# Estimates from a network trained on simulations for real and hypothetical materials (not first-principles results)

ML-r2SCAN+rVV10 gives Ga$_2$AlF$_7$ [Cmcm, #63] a formation energy of -3.01 eV/atom.

ML-r2SCAN meta-GGA predicts that BaAg5Ga7 [Imm2] has a formation energy of -0.11 eV/atom.